Estimates, from a fitted model

Table. ML-estimated lowest direct gap [electron volts].
LiCuH6S6N4, 2.2
NSbZn<sub>3</sub>, 0.76
Fe<sub>0.5</sub>Ga<sub>1.5</sub>P<sub>2</sub>, 1.2
CaAs<sub>2</sub>S<sub>4</sub>, 2.4
BaTb<sub>2</sub>ZnTe<sub>5</sub> (I4/mcm), 1.1
CeIn2Zn3P5, 1.0
BaHoRbTe<sub>3</sub>, 2.2
HgGa<sub>4</sub>Sb<sub>4</sub>Se, 0.63
Na6InAs3, 1.1
Rb<sub>2</sub>InBr<sub>5</sub>, 3.8